Estimated by a model fitted to DFT

We ran estimated r2SCAN on La(i)(+1) in SiC (4H) and found that its migration energy is 1.87 eV.
We ran ML-predicted HSE06 on In on Hf's site next to Nb on Hf's site in monoclinic HfO2 (space group P21/c) (remark: shallow levels aren't counted) and found that its transition level below conduction band (0/-1) is 1.67 eV.
When the As_O-Zn_Si pair in α-quartz SiO2 is calculated with surrogate HSE06, the binding energy (positive if they attract) (As_O(+1) + Zn_Si(0) → As_O–Zn_Si(+1)) is 5.69 eV.
When substitutional N on the O sublattice beside I in place of one O atom in beta-Ga2O3 is calculated with ML-estimated HSE06 (remark: shallow levels aren't counted), the thermodynamic charge transition level (+4/+3) from the valence band is 0.46 eV.
When Ti on Al's site next to interstitial vanadium (V, which isn't a vacancy) in alpha-Al2O3 (space group R-3c) is calculated with ML-estimated HSE06 (remark: shallow levels aren't counted), the (3+/2+) CTL above the VBM is 2.76 eV.